Estimates, from a fitted model

Columns: ML-estimated elastic constant C33 [GPa]; ML-estimated bulk modulus K [GPa]; ML-estimated thermal conductivity [W/m·K]; ML-estimated volume per atom [Å³ per atom]
TiB$_{1.9503}$Sn$_{0.0197}$: 450, 247, 98, 8.7
Cd4OBr6: 39, 26.5, 0.77, 27
Tl$_{0.95}$Mg$_{0.05}$: 54, 32.9, 23.3, 28
Mn$_{3.67}$Sn$_{0.33}$: 180, 104, 6.0, 13.4
Mg$_{0.035}$Zr$_{0.035}$Al$_{0.9114}$Ga$_{0.0186}$N: 340, 194, 14.7, 10.7
Cd$_{3}$ScHo: 100, 67, 25.6, 23
GaSi2: 140, 78, 30.4, 18.5
In3I: 41, 26.4, 13.4, 32
Zr0.2Ti0.8: 170, 98, 15.8, 18.7
Tb$_{0.8}$Er$_{0.2}$: 72, 40.0, 7.5, 31
Mg0.0247Ca0.0043Hf0.029Al0.942N: 340, 196, 20.2, 10.7
Mg0.035Zr0.035Ga0.0558Al0.8742N (space group P63mc): 340, 191, 12.5, 10.8
Ga$_{2}$N: 230, 102, 28.2, 14.2
Ti1.2Al0.8: 180, 112, 11.8, 16.7
Sr(HO)2: 36, 31.8, 8.1, 12.0
Ca2TeO4: 150, 54, 2.11, 15.7